compound  space group  system  method  remark  result
BaCaMgAsP  #36  Li-on-Mg substitution  ML-HSE06  further charges may be stable  acceptor ionization energy (0/-) 0.0 eV
magnesium lutetium oxide (MgLu₂O₄)  #227  -  ML-r2SCAN  -  electronic part of the relative permittivity (εel) 3.6